Surrogate-model predictions

[surrogate r2SCAN+rVV10] I4/mcm Hf2Si(101) on P42/mnm RuO2(110): work of separation (WoS) = 4.78 J m⁻²
[surrogate r2SCAN+rVV10] hexagonal K₃As(10-10) with a full-Heusler Co₂FeSi(110) overlayer (remark: this method failed a lab check: work of separation): work of separation (WoS) = 1.1 J m⁻²
[surrogate r2SCAN+rVV10] trigonal Ac₂O₃(0001) with a tetragonal Mo₅Si₃(100) overlayer (remark: this method failed a lab check: work of separation): work of separation (WoS) = 1.6 J m⁻²
[surrogate r2SCAN+rVV10] trirutile MgSb₂O₆(101) with a hexagonal Nb₂GaC(0001) overlayer (remark: this method failed a lab check: work of separation): work of separation (WoS) = 4.17 J m⁻²
[surrogate r2SCAN+rVV10] pyrochlore La₂Sn₂O₇(100) with a SiO₂(001) [P4₃2₁2] overlayer: work of separation (WoS) = 2.97 J m⁻²
[surrogate r2SCAN+rVV10] rhombohedral AlF₃(0001) with a face-centered cubic Rh(111) overlayer (remark: this method failed a lab check: work of separation): work of separation (WoS) = 0.41 J m⁻²
[surrogate r2SCAN+rVV10] hexagonal Zr(0001) with a rhombohedral PdCoO₂(0001) overlayer: work of separation (WoS) = 6.17 J m⁻²
[surrogate r2SCAN+rVV10] Cd(0001) on TaSi2(10−11) (C40 structure) (remark: this method has passed no lab check, and failed one on pairs that react): interfacial cleavage energy = 1.58 J m⁻²
[surrogate r2SCAN+rVV10] Pm-3m HfRu(100) on P4/nmm BaHCl(001) (remark: this method failed a lab check: work of separation): work of separation (WoS) = 1.06 J m⁻²
[surrogate r2SCAN+rVV10] Pm-3n Nb3Ge(100) on P-31c Ti3O(10-11): work of separation (WoS) = 4.2 J m⁻²
[surrogate r2SCAN+rVV10] Fm-3m Co2MnSi(111) on Cmcm BaZnOS(110) (remark: this method failed a lab check: work of separation): work of separation (WoS) = 2.11 J m⁻²
[surrogate r2SCAN+rVV10] CuZn(110) on LaInO3(010) (orthorhombic perovskite structure) (remark: this method failed a lab check: a work of adhesion's change between two substrates): interfacial cleavage energy = 2 J m⁻²
[surrogate r2SCAN+rVV10] rhombohedral AgScO₂(0001) with a MgCu2-type YPt₂(110) overlayer (remark: this method failed a lab check: work of separation): work of separation (WoS) = 3.02 J m⁻²
[surrogate r2SCAN+rVV10] Pm-3m HfRu(111) on P63/mmc Ti2AlC(0001): work of separation (WoS) = 4.62 J m⁻²
[surrogate r2SCAN+rVV10] tetragonal Mn₂Au(103) with a monoclinic Ni₅Ge₃(110) overlayer: work of separation (WoS) = 2.79 J m⁻²
[surrogate r2SCAN+rVV10] orthorhombic Sb₂Se₃(101) with a cubic Fe(110) overlayer (remark: this method failed a lab check: work of separation): work of separation (WoS) = 2.34 J m⁻²